# ML estimates for known or invented materials (not calculations)

HfSrTeO₆ (space group P-31c), (10-12)-oriented surface by an ML model of the study of adsorption in HSE06+D4 (starting from r2SCAN's structures) => HSE06+D4 adsorption energy of carbon 3.74 eV